{"compound": "(Cs,Nb)Ox-inserted amorphous SiO2/HfO2 (inserted cations: 50% Cs, 50% Nb)", "method": "ML-DFT-r2SCAN", "remark": "a learned potential made the glass; this method failed a lab check; the HfO2 is largely crystalline", "threshold-voltage change (ΔVTH) [V]": -1.21}